InNi6Sn2Au3 in P2 by ML-r2SCAN => unscreened Drude ħω_p 4.35 eV